Task: estimate the ML-HSE result for NaMgBiO₄ in Pnma.
Answer: E_form -1.53 eV/atom

Task: estimate the ML-r²SCAN result for Hf₃Y/amorphous HfO₂ (remark: a learned potential made the glass).
Answer: W_sep (unrelaxed) 3.64 J/m^2

Task: estimate the ML-r²SCAN+rVV10 result for the (0001) surface of BaSr2Ac2Te2S4 in R-3m.
Answer: E_vac − E_VBM 5.93 eV

Q: What does ML-r²SCAN give for Ni₂GaSe₃ in Cc?
A: The E_form is -0.41 eV/atom.

Task: estimate the ML-r²SCAN result for Ti-B-Co glass (12 at.% B and 8 at.% Co, balance Ti) (remark: a learned potential made the glass).
Answer: formation energy -0.07 eV/atom

Q: What does ML-r²SCAN give for the GaN(10-10)–Er₃Si₅ interface?
A: The specific interface energy γi is 0.12 J/m^2.

Task: estimate the ML-r²SCAN result for Ti2Nb3Ga3Ge9 in Cmcm.
Answer: ħω_p (r²SCAN) 2.19 eV

Q: What does ML-r²SCAN+rVV10 give for Li₂₇H₂₄FeSi₂ in P1?
A: The electron effective mass is 2.76 mₑ.